1. Fm-3m Al(100) on Pm-3m AuZn(110), fit 4: ML-r2SCAN+rVV10 (remark: this method failed a lab check) work of separation W_sep 2.15 J m⁻²